Predictions of a model fitted to DFT (not first-principles results):

| formula | functional | free energy of segregation to grain boundaries [eV] |
|---|---|---|
| Sr in Ag at 650 K | ML-r2SCAN meta-GGA | -0.89 |